Rough figures, taken from calculations and perturbed at random.

The table lists the approximate PBE0 E$_{bind}$ (positive means attraction) for $\mathrm{Zn_{Al}}^{-}$ + $\mathrm{V_{O}}^{0}$ → ($\mathrm{Zn_{Al}}$-$\mathrm{V_{O}}$)$^{-}$ for the ($\mathrm{V_{O}}$ + $\mathrm{Zn_{Al}}$) complex in α-aluminium oxide (#167) as 1.63 eV.
Evaluating the n-SBH change for sample 18 of the Si/amorphous Ti$_{0.50}$Si$_{0.50}$ junction with Si replaced by C at site 12 of the film (neighbour shell of 8 Ti and 1 Si) with approximate r²SCAN (Ansatz, on VASP's structure, k points: 4) gives 0.00 eV.
For Co migration by the interstitial mechanism in LaAlO3 (R-3c, rhombohedral, charge +1) (remark: At the highest saddle the closed shell isn't the lowest electronic state; If the spin changes on the way, to 2 unpaired electrons, the barrier in r2SCAN could be as low as 1.99 eV; If the spin changes on the way, to 2 unpaired electrons, the barrier in HSE06 could be as low as 1.74 eV), the [1 2 $\bar{1}$] migration barrier at the approximate DFT-r2SCAN level of theory is about 3.43 eV.
Evaluating the p-type Schottky barrier for the TaSi$_2$/Si(100) interface, with Al segregated at the interface (remark: this method failed its lab check) with approximate r²SCAN with HSE06 band edges gives 0.39 eV.
The approximate DFT-HSE06 data give the E(solute at interface) − E(solute in bulk In$_{0.25}$Ga$_{0.75}$As) for Sn substituting for Ga or In at the In$_{0.25}$Ga$_{0.75}$As/GaAs(001) interface (sheet concentration of 1.56×10¹⁴ atoms/cm²) as 0.0 eV.
Evaluating the migration energy for two-dimensional diffusion in the (0 0 1) plane for diffusion of lanthanum-site aluminum via lanthanum vacancies in lanthanum(III) oxide (#164, hexagonal, -3 charge state) (remark: The lowest form's or the saddle's largest moves, in the smaller cell and then in HSE06, add up to over 0.8 Å, so HSE06's value is less sure) with approximate DFT-HSE06 gives about 1.89 eV.
Note that the approximate DFT-HSE06 (5+/3+) charge transition level above the VBM for the ($\mathrm{O_{i}}$ + $\mathrm{Cl_{O}}$) complex in m-zirconium oxide (remark: Cl_O–O_i(+5) has rearranged away from the named sites; the host may rearrange around Cl_O–O_i(+5); Cl_O–O_i(+5) may not be converged; Cl_O–O_i(+3) has rearranged away from the named sites) is 0.20 eV.
System: a bilayer with CF on top of In2Se3-tet; functional: approximate r²SCAN+rVV10 with HSE06 band edges; conduction band offset of CF with respect to In$_2$Se$_3$-tet: -0.18 eV.
In the case of the ($\mathrm{In_{Hf}}$ + $\mathrm{F_{O}}$) complex in monoclinic hafnium dioxide (#14), the E$_{bind}$ (positive means attraction) for neutral defects from approximate DFT-HSE06 is about 5.40 eV.
Going by approximate DFT-r2SCAN, the energy for Si-site substitution in the third atomic layer of Si with respect to the main interfacial site for In in place of Ge or Si at the interface of Si0.75Ge0.25 on Si(001) (1.69×10¹⁴ per cm²) (remark: the alloy is an ordered stand-in) should be about 0.2 eV.
The approximate DFT-HSE06 number for the E$_{bind}$ (positive means attraction) for neutral defects of a vacancy of Te next to interstitial H in zinc-blende CdTe (F-43m) is 1.62 eV.
The table lists the approximate DFT-r2SCAN migration barrier ΔE$_m$ in all three dimensions (upper limit) for diffusion of oxygen-site carbon via oxygen vacancies in lanthanum(III) oxide (#164, hexagonal, neutral) as 0.96 eV.
Note on Ti migration by the vacancy mechanism in Cu (Fm-3m, fcc, on Cu's site, paired with a vacancy of Cu): migration barrier for 3D diffusion with approximate DFT-r2SCAN is 0.5 eV.
Density functional theory with approximate DFT-HSE06 puts the migration energy for two-dimensional diffusion in the (0 0 1) plane for $\mathrm{Zr_{i}}$ diffusion in lanthanum(III) oxide (#164, hexagonal, +2 charge state, unpaired electrons: 2) at about 1.33 eV.
Q: What is the approximate DFT-r2SCAN E$_{bind}$ (positive means attraction) for $\mathrm{Ge_{Si}}^{0}$ + $\mathrm{Sb_{Si}}^{+}$ → ($\mathrm{Ge_{Si}}$-$\mathrm{Sb_{Si}}$)$^{+}$ for the ($\mathrm{Sb_{Si}}$ + $\mathrm{Ge_{Si}}$) complex in elemental silicon? A: about 0.3 eV.
Note that the approximate DFT-r2SCAN [0 0 1] migration barrier for $\mathrm{W_{i}}$ diffusion in zirconium orthosilicate (#141, zircon-type, +2 charge state, unpaired electrons: 2) (remark: If the spin changes on the way, to 0 unpaired electrons, the barrier in r2SCAN could be as low as 0.99 eV; If the spin changes on the way, to 0 unpaired electrons, the barrier in HSE06 could be as low as 1.05 eV) is about 1.6 eV.
Approximate r²SCAN with HSE06 band edges | the Ti$_5$Ge$_3$/ZnTe(110) interface (remark: this method failed a lab check: a barrier's change between two contacts on one III–V crystal; this method failed a lab check: a barrier's change between two nitrides or other such compounds on Si or Ge) | n-type Schottky barrier | 1.24 eV
